These calculated values have been blurred a little, so none is exact

Ge-I, P on Ge's site next to a vacancy of Ge / approximate HSE06 / complex binding energy, P_Ge(+1) + v_Ge(-1) → P_Ge–v_Ge(0) 1.02 eV